Estimates, from a fitted model

# ML-estimated thermal conductivity κ [W/m·K]; ML-estimated point of fusion [K]
C8 Na1 O8 Sc1: 3.21 850
InAgZrS4 (Imma): 1.31 1300
Lu2Ho2Tm2Ge6O21 (C2/m): 3.68 2000
Ge0.96CuP2Sn0.04: 10.5 1000
Ba1 O11 Ta4: 2.48 1900
Mg2Ge0.1Si0.9: 4.71 1300
Al1 Ge2 H1 O6: 5.4 1300
Cl5 Eu2 K1: 1.14 990
Al0.05Ga0.95N: 48.3 2200
CdAl1.2Ga0.8S4 (I-4): 1.97 1400
Na2 O6 Te1 Zr1: 3.73 1800
Cs4 Pb1 Se3: 0.495 950
Ba1 Li2 S2: 2.47 1600
Os0.08Re0.92O3: 55 1400
H4 I2 Mg1 O2 (C2/m): 1.46 580
lithium aluminum disulfide: 10.4 1500
Cs3Sb2Br7.18I1.82: 0.288 900
Cu3NbS2.9Se1.1: 2.95 1400
Ca6 Sr3 Te12 Yb2: 1.29 1700
Ag10GeBi2Te10: 0.228 820
Cr1 Cu1 Se1: 1.86 1300
Al1 As2: 6.0 1200
Ba1 Ho12 O19: 3.09 2500
Mo3 S9 Sm2: 2.73 1700